{"formula": "CaMg₂As₂ (10-11) [P-3m1] on top of InAs (100) [F-43m]", "xc": "ML-r2SCAN+rVV10 with HSE06 band edges", "VBO (CaMg₂As₂ relative to InAs) [eV]": -0.25}
{"formula": "AlO₄V", "sg": "No. 13", "xc": "ML-HSE06 hybrid DFT", "ε∞": 5.42}
{"formula": "FeNbO₃", "sg": "No. 2", "xc": "ML-HSE06 hybrid DFT", "ε∞": 6.30}
{"formula": "SrTiN₂ (001) [P4/nmm]/ScVO₄ (101) [I4₁/amd]", "xc": "ML-r2SCAN+rVV10", "remark": "this method failed a lab check", "work of separation per unit area [J/m²]": 1.15}